ML-r2SCAN, without spin-orbit coupling, over all directions predicts that Fr2Be3S4 [Ibam] has an electron effective mass m* of 0.5 m_0.
ML-r2SCAN+rVV10 gives monoclinic C₁₃H₁₄O₇ [C2/c] an electron effective mass m* of 7 m_0.
ML-r2SCAN+U+rVV10 predicts that trigonal Cr₂SnB₂F₁₅ [P321] has an electron effective mass m* of 15 m_0.
ML-r2SCAN+rVV10 predicts that orthorhombic C₂H₅Cl₃S [Pca2₁] has an electron effective mass m* of 4 m_0.
ML-r2SCAN+rVV10 predicts that monoclinic ScHfO₃F [P2₁/c] has an electron effective mass m* of 2.4 m_0.
ML-DFT (r2SCAN) gives KNbO2F2 [P21/c] an electron effective mass m* of 1.9 m_0.
ML-r2SCAN+U+rVV10 gives monoclinic Na₂CeUCl₈ [P2/m] an electron effective mass m* of 20 m_0.
ML-r2SCAN+U predicts that Pr3MoO7 [P212121] has an electron effective mass m* of 6 m_0.